Estimated by a model fitted to DFT

| Crystal | Case | Functional | Migration barrier [eV] |
|---|---|---|---|
| SiC | Ti_C + V_C complex in charge state -1, 4H | ML-predicted r2SCAN | 4.22 |